Machine-learning estimates, not calculations

garnet Y3Al5O12, interstitially diffusing Cr in charge state +1 by ML-HSE06 -> migration barrier 0.63 eV
SiC [F-43m], Ta migration by the vacancy mechanism, 3C, on Si's site, paired with a vacancy of Si, charge -1 by ML-predicted r2SCAN -> migration enthalpy 4.42 eV
hexagonal GaN, Sr-on-Ga substitution in the first coordination shell of C occupying one N site by estimated HSE06 (remark: shallow levels aren't counted) -> (+4/+2) level measured from the valence band maximum 0.56 eV
BeO, S substituting O and migrating via a O vacancy, q = 0, wurtzite by ML-estimated r2SCAN -> long-range migration barrier 5.15 eV
monoclinic HfO2, Sn on Hf's site next to interstitial N by estimated HSE06 -> reaction energy gain for Sn_Hf(0) + N_i(-1) → Sn_Hf–N_i(-1) 0.22 eV
2H-MoS2 [P63/mmc], one Nb atom in place of a host Mo atom next to Zn substituting for Mo by ML-predicted HSE06 (remark: shallow levels aren't counted) -> -2/-3 level, VBM-referenced 1.17 eV
alpha-Al2O3, S_O substitution paired with a Mn_i interstitial by surrogate HSE06 -> binding energy (positive if they attract) (Fermi level at the conduction band's bottom) 0.49 eV
zinc-blende SiGe, vacant Ge site directly beside one Se atom in place of a host Si atom, an ordered alloy by ML-estimated HSE06 (remark: shallow levels aren't counted) -> +1/0 charge-state transition energy above the VBM 0.14 eV
2H-WSe2, complex of the H_i defect and a single Sn atom replacing W at nearest-neighbour separation by ML-estimated HSE06 (remark: shallow levels aren't counted) -> energy of the 0/-1 transition below the conduction band bottom 1.26 eV
beta-Si3N4, Sn_Si-V_N complex by surrogate HSE06 -> pair binding energy (Sn_Si(0) + v_N(0) → Sn_Si–v_N(0)) 1.97 eV
diamond cubic Si [Fd-3m], nearest-neighbor pair of interstitial Cu and an extra, interstitial C atom by estimated HSE06 -> pair binding energy at total charge 0 1.38 eV
bcc Nb, Re_Nb–V_Nb complex by ML-r2SCAN -> long-range migration barrier 1.79 eV